Surrogate-model predictions

crystal & system & method & binding energy (positive if they attract) (S_O(0) + Mn_i(+3) → S_O–Mn_i(+3)) [eV] \\
\hline
Mg1 O1 & defect pair of a Mn interstitial defect and a S-on-O substitution (Mn_i–S_O) & estimated hybrid DFT (HSE06) & 0.44 \\